Neural-network predictions for possibly hypothetical materials (not first-principles results)

Pd6PtAg2 (C2/m), (10-1) slab by ML-r2SCAN → electron work function 4.93 eV
paracelsian (BaAl2Si2O8) by ML-r2SCAN (remark: without LO-TO splitting) → top zone-centre optical mode 1120 1/cm
Nb3Te/InGaAs2(001) interface by ML-r2SCAN with HSE06 band edges (remark: this method failed a lab check) → Schottky barrier height for electrons -0.05 eV
NiRhTe2 (P-3m1), (01-12) slab by ML-PBEsol → electron work function 4.71 eV
Cu15Ta3Nb2S20 (P-42m) by ML-r2SCAN → electron band mass 1.62 mₑ
Hf6Co6Ga (P63/mmc) by ML-r2SCAN → bulk elastic modulus 153 GPa
SrMo5Cl2O16 (I-4) by ML-r2SCAN+rVV10 → hole effective mass 7.4 mₑ
Rh9Cu2Au2Hg2Sn2Pb (Amm2), (100) slab by ML-RPBE → adsorption energy of atomic oxygen at the GGA-RPBE level 1.85 eV
non-crystalline W0.51Si0.18Nb0.16Zr0.15O2.59 by ML-r2SCAN+rVV10 (remark: a learned potential made the glass) → ρ 4.63 g cm⁻³
CaPtAs (I41md), As_Pt + Pt_As antisite pair, charge: 0 by ML-r2SCAN → antisite pair formation energy (nearby sites) 1.52 eV
CuScZrSe4 (Imma) by ML-r2SCAN+rVV10 → plasma energy 0.48 eV
Y2In4FeOs (Cmmm) by ML-r2SCAN → predicted Eg 0.00 eV
NiCd3Te4 (Pmn21), (010) slab, from the bulk band edges by ML-r2SCAN+rVV10 → ionization energy 5.23 eV
W3Zr on amorphous HfO2 by ML-r2SCAN (remark: a learned potential made the glass; this method failed a lab check) → Φm,eff 3.65 eV
bcc Sb, dilute Rh dopant by ML-r2SCAN → enthalpy of solution from the pure element -0.66 eV
La0.5Bi0.5InO3/BiYO3 heterojunction (substrate: AgNbO3(001)) by an ML model of a dielectric-dependent hybrid + SOC (remark: this method failed a lab check) → VBO (La0.5Bi0.5InO3 relative to BiYO3) -0.34 eV
K2CeAcSe4 (P21) by ML-HSE06 → predicted Eg 3.19 eV
Se in the Rh matrix (T = 800 K) by ML-r2SCAN → Gibbs energy of GB segregation -1.08 eV
K3SeF (Pm-3m), (310) surface by ML-r2SCAN → surface energy σ 0.37 J/m2
Ca8LuTa4Bi3O24 (Cmc21) by ML-r2SCAN → static dielectric constant ε0 25.2
cubic HfRu(111)/tetragonal Bi2OS2(001) interface by ML-r2SCAN+rVV10 with HSE06 band edges (remark: this method failed a lab check) → Schottky barrier height for electrons -0.38 eV
K2AlP2S7 (C2/m), Cd on Al's site, in the growth that favours it most by ML-r2SCAN+rVV10 with HSE06 band edges (remark: further charges may be stable) → formation energy for EF in the middle of the band gap 0.25 eV
Ca5In2 (Ibam), (041) surface by ML-r2SCAN → electron work function 3.00 eV
ZnGeN2 (P-4m2), (112) slab by ML-r2SCAN+rVV10 → ionization energy 5.92 eV